Machine-learning estimates, not calculations

Formula & Symmetry & Case & Functional & Result \\
\hline
rutile TiO2 & P42/mnm & Cl_i-H_i complex & ML-predicted HSE06 & stabilization energy of the pair in Cl_i(-1) + H_i(+1) → Cl_i–H_i(0) 0.33 eV \\
4H-SiC & - & complex of a Cl interstitial and a Ni atom at an interstitial site & ML-HSE06 & binding energy (positive if they attract) (Cl_i(-1) + Ni_i(0) → Cl_i–Ni_i(-1)) 0.65 eV \\
Si-I & - & N_Si-Cr_i complex & estimated HSE06 & fixed-charge binding energy (q = +1) 1.19 eV \\
quartz-type GeO2 & - & P_Ge-Mn_i pair & ML-predicted HSE06 & complex binding energy, P_Ge(+1) + Mn_i(-1) → P_Ge–Mn_i(0) 1.54 eV \\
cubic Sc2O3 & - & nearest-neighbor pair of a copper atom at an interstitial site and zirconium substituting for scandium & ML-predicted HSE06 & fixed-charge binding energy for Zr_Sc(+1) + Cu_i(-1) → Zr_Sc–Cu_i(0) 0.81 eV \\
zinc-blende InP & - & complex of the Cu_In substitutional defect and one Cl atom in an interstitial position at nearest-neighbour separation & ML-estimated HSE06 & complex binding energy with E_F at the conduction band's bottom 0.28 eV \\
tetragonal SrTiO3 & - & C substituting for Sr next to Li replacing a Sr atom & ML-estimated HSE06 & binding energy (positive if they attract) (C_Sr(+3) + Li_Sr(0) → C_Sr–Li_Sr(+3)) 0.47 eV \\
ferroelectric orthorhombic HfO2 & - & Be on the Hf site paired with the Hf vacancy & surrogate HSE06 & pair binding energy for a Fermi level at the host's own trapped hole's level 1.23 eV \\
β-Ga2O3 & - & N_O substitution paired with interstitial nickel & ML-HSE06 & binding energy (positive if they attract) (N_O(+1) + Ni_i(+2) → N_O–Ni_i(+3)) -0.4 eV \\
litharge-type SnO & - & nearest-neighbour pair of P substituting for Sn and the Ti_Sn substitutional defect & ML-predicted HSE06 & E_B (neutral) 0.1 eV \\
wurtzite GaN & - & silicon replacing a nitrogen atom paired with a Na_i interstitial & ML-HSE06 & binding energy (positive if they attract) (Si_N(0) + Na_i(+1) → Si_N–Na_i(+1)) 0.35 eV \\
Si$_{2}$N$_{2}$O & Cmc2$_{1}$ & vanadium at an interstitial site adjacent to Y on the Si site & ML-estimated DFT-HSE06 & binding energy of the complex (positive means attraction) for Y$_{Si}^{-}$ + vanadium$_{i}^{2+}$ -> (Y$_{Si}$–vanadium$_{i}$)$^{+}$ 2.2 eV \\
HfZrO4 & Pc & complex of Ge on the Zr site and a Li_i interstitial, an ordered alloy & ML-predicted HSE06 & binding energy (positive if they attract) (Ge_Zr(-2) + Li_i(+1) → Ge_Zr–Li_i(-1)) 0.84 eV \\
InGaZnO4 & P2/m & Al on Ga's site next to Sc on Ga's site, an ordered alloy & surrogate HSE06 & binding energy (attraction positive) for Al_Ga(0) + Sc_Ga(0) → Al_Ga–Sc_Ga(0) 0.04 eV \\
C & Fd-3m & nearest-neighbour configuration of substitutional S on the C site and Sb on the C sublattice & ML-predicted HSE06 & stabilization energy of the pair in S_C(-1) + Sb_C(+1) + e⁻ → S_C–Sb_C(-1) 3.42 eV \\
cuprite (Cu2O) & - & extra, interstitial hydrogen atom beside a cobalt interstitial & ML-predicted HSE06 & equilibrium binding energy at the conduction band's bottom 0.44 eV \\
In0.5Ga0.5As, with In and Ga in alternate (001) planes (the real alloy is mostly random) & - & first-neighbour pair formed by one Li atom in place of a host Ga atom and Re on the In sublattice & ML-estimated HSE06 & binding energy of the pair in charge state 0 1.09 eV \\
2H-WSe2 & P63/mmc & Al_W substitutional defect with K at an interstitial site as its nearest neighbour & ML-HSE06 & complex binding energy for total charge -1 0.92 eV \\
wurtzite AlN & P63mc & complex of Sc on the Al site and interstitial Li & estimated HSE06 & binding energy (positive if they attract) (between neutral defects) 0.4 eV \\
zinc-blende ZnTe & - & yttrium substituting for zinc paired with a V_Te vacancy & ML-HSE06 & neutral-state association energy 0.78 eV \\
bixbyite In2O3 & - & Ge_In-Re_In complex & surrogate HSE06 & complex binding energy for total charge +4 -0.71 eV \\
zinc-blende CdTe & F-43m & complex of Ti on the Cd site and a K atom at an interstitial site & surrogate HSE06 & energy released by the reaction Ti_Cd(0) + K_i(+1) → Ti_Cd–K_i(+1) 0.16 eV \\
α-Al2O3 & - & Si on the Al sublattice adjacent to Ta substituting for Al & ML-HSE06 & defect-pair binding energy for Si_Al(-1) + Ta_Al(-1) → Si_Al–Ta_Al(-2) 1.78 eV \\
monoclinic ZrO2 & P21/c & Te_O substitutional defect and the Ta-on-Zr substitution side by side & ML-predicted HSE06 & complex binding energy, Ta_Zr(0) + Te_O(-1) → Ta_Zr–Te_O(-1) 0.73 eV \\